Surrogate-model predictions

formula & symmetry & case & functional & binding energy of the pair in charge state 0 [eV] \\
\hline
4H-SiC & P63mc & complex of Ge on the C site and Si at a C site & ML-HSE06 & -0.14 \\